Does anyone have the ML-estimated lattice thermal conductivity of Nb0.86Co0.9Ni0.1Sb [F-43m] handy?
It's 3.06 W/(m K). Does anyone have the ML-estimated polycrystalline Young's modulus of YbLu handy?
It's 35 gigapascals.